Properties predicted by machine learning for materials that may not exist (not first-principles results)

crystal & space group & method & remark & result \\
\hline
TaIr$_3$/AlGaAs$_2$(001) interface & - & ML-r²SCAN & - & interface energy per unit area 1.2 J/m2 \\
zirconium tungsten copper silicide ZrWCuSi$_2$ & C2/m, #12 & ML-r²SCAN & - & plasma energy 2.9 eV \\
Ca5Ni4Sn & P21/c & ML-r²SCAN & - & E$_{form}$ -0.2 eV atom⁻¹ \\
Fe1 H2 O4 V1 (100) surface & Pm, #6 & ML-r²SCAN & - & VBM depth below vacuum 3.4 eV \\
calcium platinum zinc silicide CaPtZn$_2$Si & Imm2, #44 & ML-r²SCAN & - & predicted band gap E$_g$ 0.0 eV \\
K2PbBrCl3F2 & I-42d & ML-r2SCAN+rVV10 & - & effective mass of electrons 0.6 mₑ \\
β-Al$_{1.25}$Ga$_{0.75}$O$_3$/β-Al$_{1.5}$In$_{0.5}$O$_3$ interface, strained to β-Al$_{0.25}$In$_{0.5}$Ga$_{1.25}$O$_3$ ($\bar{2}$01) & - & an ML model of a dielectric-dependent hybrid + SOC & this method failed a lab check & conduction band step from β-Al$_{1.25}$Ga$_{0.75}$O$_3$ to β-Al$_{1.5}$In$_{0.5}$O$_3$ 0.1 eV \\
Ba6 Ca1 Ge3 Sr9 Zn1 & Cm, #8 & ML-PBEsol & - & predicted band gap E$_g$ 0.0 eV \\